amorphous As18Ge19Se63 was studied in ML-r2SCAN+rVV10 (remark: a learned potential made the glass), where its Young's modulus equals 15 GPa.